Machine-learning estimates, not calculations

1. copper tantalum selenide (110)/rubidium hexachloroplumbate (110) interface: surrogate r2SCAN+rVV10 work of separation 0.3 J/m²
2. Si₂CN₄(100)/aluminum fluoride (11-20) interface: surrogate r2SCAN+rVV10 work of separation 1.3 J/m²
3. tin(100)/M′-fergusonite-structured yttrium tantalate (−111) interface: surrogate r2SCAN+rVV10 (remark: this method failed a lab check: a work of adhesion's change between two substrates) work of separation 0.4 J/m²
4. tungsten carbide (10-10)/BaHfN₂(001) interface: surrogate r2SCAN+rVV10 (remark: this method failed a lab check: work of separation) work of separation 1.3 J/m²
5. R-3m Bi(01-12) on I4/mmm TiAl3(112): surrogate r2SCAN+rVV10 work of separation 1.5 J/m²
6. Pd₂B(101)/platinum monogermanide (001) interface: surrogate r2SCAN+rVV10 work of separation 2.3 J/m²
7. P63/mmc Zn(0001) on P63/mmc Zr(10-10): surrogate r2SCAN+rVV10 work of separation 2.9 J/m²
8. magnesium silicon nitride (100)/samarium oxysulfide (01-11) interface: surrogate r2SCAN+rVV10 work of separation 1.7 J/m²
9. zirconium monosilicide (001)/hafnium dodecaboride (110) interface: surrogate r2SCAN+rVV10 work of separation 3.6 J/m²
10. nickel(100)/hexagonal cobalt(0001) interface: surrogate r2SCAN+rVV10 work of separation 4.3 J/m²
11. nickel monoboride (010)/Cu₂CdSnTe₄(101) interface: surrogate r2SCAN+rVV10 (remark: this method failed a lab check: work of separation) work of separation 1.4 J/m²
12. ZrRu(110)/uranium trioxide (110) interface: surrogate r2SCAN+rVV10 (remark: this method failed a lab check: work of separation) work of separation 3 J/m²